# Neural-network predictions

ML-r²SCAN gives PdCdCa3O6 in R-3c, No. 167 a ZPVE of 57 meV atom⁻¹. ML-r²SCAN predicts that Al2C3N6 in R-3c, No. 167 has a ZPVE of 125 meV atom⁻¹.